Values estimated by a neural network for known or invented materials (not calculations)

AgTaO3/LaAlO3 on AgNbO3(001)
functional: an ML model of a dielectric-dependent hybrid + spin-orbit coupling
remark: this method failed a lab check
electron barrier from the first layer into the second: 1.53 eV

amorphous 67.5SiO$_{2}$–32.5Y$_{2}$O$_{3}$ (mol%)
functional: ML-DFT (r2SCAN)
remark: a learned potential made the glass
estimated gap with tail states: 4.64 eV

Fm-3m NaCl(100) on P42/mnm ZnF2(100)
functional: ML-r2SCAN+rVV10
remark: this method failed a lab check
work of separation: 0.37 J/m²

amorphous Sn67Mg13Zn10Hf10 oxide
functional: ML-DFT (r2SCAN)
remark: a learned potential made the glass
static dielectric constant: 14.8

C2/c MgGeO3(110) on P42/mnm MnF2(100)
functional: ML-r2SCAN+rVV10 with HSE06 band edges
valence offset (film less substrate): -0.86 eV

SrYCo$_{6}$Si$_{8}$Ni$_{12}$ (P2$_{1}$)
functional: ML-DFT (r2SCAN)
shear modulus: 80 GPa

CaTeF$_{6}$ (R$\bar{3}$)
functional: ML-r2SCAN+U and HSE06
electronic permittivity: 2.25

a-Sb$_{42}$In$_{11}$Se$_{43}$S$_{4}$
functional: ML-r2SCAN+rVV10
remark: a learned potential made the glass
Young's modulus: 26.1 GPa